# Learned estimates of DFT results for possibly hypothetical materials (not first-principles results)

Q: What does ML-HSE06 give for monoclinic Gd₇Mo₁₂O₄₈Tl (No. 8)?
A: The predicted band-gap energy is 4.35 eV.

Task: estimate the ML-r²SCAN result for trigonal Be₅CaP₄ (No. 164).
Answer: electron effective mass 0.37 m_e

Task: estimate the ML-HSE06 with spin–orbit coupling result for In0.3125Ga0.6875As0.4375P0.5625/In0.1875Al0.25Ga0.5625As0.5P0.5 on GaSb(110) (remark: this method failed a lab check).
Answer: conduction-band offset (In₀.₁₈₇₅Al₀.₂₅Ga₀.₅₆₂₅As₀.₅P₀.₅ minus In₀.₃₁₂₅Ga₀.₆₈₇₅As₀.₄₃₇₅P₀.₅₆₂₅) 0.27 eV

Q: What does ML-r2SCAN with HSE06 band edges give for ScAg/InGaAs₂ (001) (remark: this method failed a lab check)?
A: The ΦBn is -0.33 eV.

Task: estimate the ML-r²SCAN result for KLaS2 (Cmcm).
Answer: shear modulus G 20.9 GPa

Q: What does ML-r²SCAN give for the (10-10) surface of ErCaGe (P-62m)?
A: The surface energy is 0.96 J m-2.

Q: What does ML-r²SCAN give for monoclinic Cu₆MnPt₂ (No. 12)?
A: The electrical resistivity at 300 K is 8.3 uOhm cm.

Task: estimate the ML-r2SCAN with HSE06's shift result for amorphous Ge–Sb–Te–S (11 at.% Ge, 3 at.% Sb, 47 at.% Te and 39 at.% S) (remark: a learned potential made the glass; this method failed a lab check).
Answer: predicted Tauc gap 0.82 eV

Q: What does ML-r²SCAN give for tetragonal HfLa₂Pt₄Sb₄ (No. 121)?
A: The effective mass of holes is 0.54 m_e.

Task: estimate the ML-r2SCAN+rVV10 with HSE06 band edges result for rhombohedral RbLaSe₂ (112̄0)/orthorhombic CaPtO₃ (010).
Answer: valence-band offset (RbLaSe₂ minus CaPtO₃) 0.72 eV

Task: estimate the ML-r²SCAN result for CuAl3 (I4/mmm).
Answer: electrical resistivity at 300 K 4.59 uOhm cm

Task: estimate the ML-r²SCAN result for a (101̄1)-oriented surface of rhombohedral Ir₄ScSe₇ (No. 146).
Answer: surface energy 0.76 J m-2

Q: What does ML-r2SCAN+rVV10 give for amorphous In49Zn39Sc12 oxide (remark: a learned potential made the glass)?
A: The energy of formation ΔEf is -1.94 eV atom⁻¹.

Q: What does ML-r²SCAN give for tetragonal Al₂GaNi₅ (No. 139)?
A: The shear modulus G is 77 GPa.

Task: estimate the ML-HSE06 with spin–orbit coupling result for the interface of In₀.₈₇₅Ga₀.₁₂₅As₀.₈₁₂₅P₀.₁₈₇₅ with InₓGa₁₋ₓSb (x = 0.125) (substrate: InAs(001)) (remark: this method failed a lab check).
Answer: valence-band offset (In₀.₈₇₅Ga₀.₁₂₅As₀.₈₁₂₅P₀.₁₈₇₅ minus In₀.₁₂₅Ga₀.₈₇₅Sb) -0.66 eV

Q: What does ML-r²SCAN give for tetragonal Bi₄Sc₅V (No. 123)?
A: The shear modulus G is 33.9 GPa.